Learned estimates of DFT results for real and hypothetical materials

With ML-r2SCAN, we obtain for FePd$_{2}$Ta (#123) a lowest plasmon energy of 11.7 eV. Calculations on CoKNiSe$_{2}$ (#119) with ML-r2SCAN yield a density of states at the Fermi level with spin-orbit coupling of 0.306 per eV per atom. Calculations on O$_{2}$RbTl (#166) with ML-r2SCAN+SOC yield a coefficient α of the linear-in-k spin splitting in the conduction band of 0.0000 eV Å. With ML-GW (G0W0@r2SCAN), we obtain for Li$_{3}$NbTe$_{4}$ (#215) an estimated band gap with SOC of 2.77 eV. With ML-r2SCAN+rVV10 shifted to the HSE06 gap, we obtain for Ag$_{2}$MnS$_{4}$Sn (#31) an ideal solar cell efficiency for a 0.5 μm thick absorber with direct absorption only of 26.5 %. Calculations on ScGaO3 (C2/c) with ML-DD-r2SCANH yield a bandgap difference (lowest direct − fundamental, DD-r2SCANH) of 0.019 eV. With ML-r2SCAN, we obtain for Na$_{2}$Se·5H$_{2}$O (#63) an electronic polarizability of 15.1 Å³ per formula unit. With ML-r2SCAN+rVV10 shifted to the HSE06 gap, we obtain for H$_{4}$O$_{9}$ScSi$_{2}$Y (#19) an ideal solar cell efficiency for a 0.5 μm thick absorber with direct absorption only of 0.0 %. With ML-HSE06+SOC, we obtain for the In$_{0.6875}$Al$_{0.3125}$As$_{0.5625}$P$_{0.4375}$/Zn$_{0.625}$Mg$_{0.375}$Se$_{0.1875}$Te$_{0.8125}$ heterojunction, (001) orientation, at the in-plane lattice constant of InP an estimated band gap E$_{g}$ of Zn$_{0.625}$Mg$_{0.375}$Se$_{0.1875}$Te$_{0.8125}$ of 2.01 eV. Calculations on CsGeORbSSe (#12) with ML-r2SCAN+rVV10 yield a hydrostatic pressure coefficient of the energy gap of 100 meV/GPa. With ML-r2SCAN+rVV10, we obtain for KSbSe$_{2}$ (#15) (at 300 K) a lattice thermal diffusivity α$_{L}$ of 0.79 mm²/s. Calculations on Au$_{3}$Cr$_{2}$FeSe$_{12}$ (#2) with ML-r2SCAN yield an imaginary part of the interband dielectric function at 1 eV of 12.3.